Estimates, from a fitted model

Columns: ML-estimated band gap [eV]; ML-estimated elastic modulus E [GPa]; ML-estimated static dielectric constant
Cd0.25Zn0.75Te = 2.00 54 10.1
InN0.8P0.2 = 0.73 126 13.5
MoTiHgBa4O9 = 1.93 110 25.2
Ag2Ge0.92Si0.08Te3 = 0.30 30.6 15.5
Cu3TaO4 = 1.88 69 12.4
MgSi0.2Ge0.8O3 = 5.82 205 9.4
In5LiSe8 = 1.73 40.6 11.5
Ca5Nb4O15 = 4.06 178 39.7
Pd0.97S1.6Se0.4 = 0.73 57 14.3
LiTa3Bi4O11.92Pt0.08 = 3.37 124 82
Sr0.01Ba0.99Al2O4 = 6.54 111 11.7
MnSiTl2O6 = 1.87 96 15.4
Fe3Ba4S8Cl = 0.96 50 12.6
EuCaNaSi5O13 = 3.80 104 7.7
Sm0.25Er0.75TaO4 = 4.89 188 17.9
ZnPrCsSe3 = 2.52 37.4 11.4